The numbers that follow are not calculations or measurements: all are machine-learned estimates of what the specified method would give. Some random noise has been added.

Modelling the Ta(i)–Cd(Si) pair in zinc blende Si0.5Ge0.5 (ordered alloy) with ML-estimated hybrid DFT (HSE06), one finds that the binding energy of the complex (neutral defects, energy released on pairing) is 1.6 eV.
Turning to Ni on Si's site next to interstitial F in diamond cubic Si (Fd-3m), the ML-estimated hybrid DFT (HSE06) Eb (> 0 is attractive) for neutral defects amounts to about 1.04 eV.
At the ML-estimated hybrid DFT (HSE06) level, the binding energy (positive if they attract) (between neutral defects) for Cr on Ge's site next to interstitial Nb in diamond-cubic Ge (Fd-3m) is 2.5 eV.
We consider a defect pair of Cl at a substitutional site and a Ru interstitial in Ge, for which the ML-estimated hybrid DFT (HSE06) binding energy Eb for neutral defects (> 0 is attractive) is 2.39 eV.
Checked the ML-estimated hybrid DFT (HSE06) binding energy (positive if they attract) (between neutral defects) for Ag on Ge's site next to interstitial Pd in diamond-cubic Ge (Fd-3m) and got 1.32 eV.
The ML-estimated hybrid DFT (HSE06) data give the capture energy (drop in energy on adding one neutral interstitial to the neutral cluster) for α-Ge containing an extra Pd atom between lattice sites attached to the B4V complex as 2.7 eV.
Q: What is the ML-estimated hybrid DFT (HSE06) total binding energy (fully separated minus clustered, neutral charge states throughout) for a cluster of two In and two Mg substituted next to a vacancy in diamond-cubic Ge (Fd-3m)? A: 4.0 eV.
System: a defect pair of a Ni interstitial and P replacing Ge in zinc-blende SiGe (an ordered alloy); functional: ML-estimated hybrid DFT (HSE06); E_bind for neutral pair from neutral constituents (positive means attraction): 0.73 eV.
ML-estimated hybrid DFT (HSE06) predicts the interstitial trapping energy (energy before capture minus energy after, neutral charge states throughout) for diamond-cubic germanium (Fd-3m, cubic) containing an extra Mn atom between lattice sites attached to a vacancy with one As on neighbouring lattice sites to be about 3.7 eV.
The ML-estimated hybrid DFT (HSE06) prediction for the association energy (positive = bound) for neutral pair from neutral constituents of a Sn dopant on a Ge site paired with the Fe interstitial in zinc blende Si$_{0.5}$Ge$_{0.5}$ (#216, alloy in an ordered configuration) is 0.3 eV.
The ML-estimated hybrid DFT (HSE06) number for the binding energy (energy released on pairing) for neutral pair from neutral constituents of a pair made of H on the Ge site and Ni in an interstitial position in zinc-blende Si$_{0.5}$Ge$_{0.5}$ (ordered alloy) is 3.1 eV.
The table lists the ML-estimated hybrid DFT (HSE06) complex binding energy (energy released on pairing) for neutral defects for Nb on Si's site next to interstitial Ta in zinc-blende SiGe (F-43m, an ordered alloy) as about 1.72 eV.
Based on ML-estimated hybrid DFT (HSE06), the binding energy (positive if they attract) (between neutral defects) for Ru on Si's site next to Se on Si's site in zinc-blende SiGe (F-43m, an ordered alloy) is estimated at 1.2 eV.
In the ML-estimated hybrid DFT (HSE06) description of the zirconium-silver pair (Zr_Ge–Ag_Ge) in zincblende SiGe (F-43m, modeled as an ordered alloy), the binding energy (positive if they attract) (between neutral defects) is about 1.0 eV.
